A fitted model's guesses for possibly hypothetical materials (not simulated directly).

| Compound | Space group | Case | Functional | Remark | Formation energy with Fermi level at valence band top (charge 0) [eV] |
|---|---|---|---|---|---|
| HgCdS2 | Pna2_1 | interstitial hydrogen atom, growth conditions most conducive to defect formation | ML-r2SCAN+rVV10 with HSE06 band edges | further charges may be stable | 1.39 |
| LaRhO3 | Pnma | N on O's site, in the growth that favours it most | ML-r2SCAN with HSE06 band edges | further charges may be stable | 2.68 |
| Mg3HgTe4 | P-4m2 | antisite magnesium on the mercury sublattice, growth conditions most conducive to defect formation | ML-r2SCAN+rVV10 with HSE06 band edges | further charges may be stable | -0.08 |
| CdSbS2Cl | Pnma | substitutional iron impurity at the cadmium site, growth conditions most conducive to defect formation | ML-r2SCAN with HSE06 band edges | further charges may be stable | 0.48 |